# Machine-learning estimates (not first-principles results)

At the ML-r²SCAN+rVV10 and HSE06 level, tetragonal AgInMn$_{2}$Te$_{4}$ (I$\bar{4}$2m) shows a static dielectric constant of 9.
At the ML-r²SCAN+U, with HSE06's ε∞ level, hexagonal O$_{3}$SeZn (P6$_{3}$/m) shows a static dielectric constant of 8.
At the ML-r²SCANh level, Li3VO4 (Pmn21) shows a static dielectric constant of 6.2.
At the ML-DFT (r2SCAN) level, orthorhombic O$_{5}$Sc$_{2}$Zn$_{2}$ (Pca2$_{1}$) shows a static dielectric constant of 16.
According to ML-r²SCAN and r²SCAN+rVV10, Ag2Ga2S3Se (C2) has a static dielectric constant of 9.
At the ML-r²SCAN+U+rVV10 level, Rh2WO6 (C2/c) shows a static dielectric constant of 18.
According to ML-r²SCAN and r²SCAN+rVV10, rhombohedral Ba$_{3}$InO$_{6}$Sm (R$\bar{3}$c) has a static dielectric constant of 17.
According to ML-r²SCAN, with HSE06's ε∞, tetragonal Lu$_{3}$Nb$_{3}$O$_{20}$V$_{2}$Zn$_{4}$ (P$\bar{4}$) has a static dielectric constant of 30.